Approximate values from a learned model for known or invented materials (not calculations):

At the ML-r2SCAN+rVV10 level, a film of cubic ScPtSb(110) on rhombohedral GeTe(11-20) (remark: this method failed a lab check) shows a work of separation per unit area of 1.4 J/m2.

According to ML-r2SCAN+rVV10 with HSE06 band edges, a tetragonal AgGaS$_{2}$(101)/L-Mg$_{2}$NF(001) stack has a valence band step from Mg$_{2}$NF to AgGaS$_{2}$ of 0.2 eV.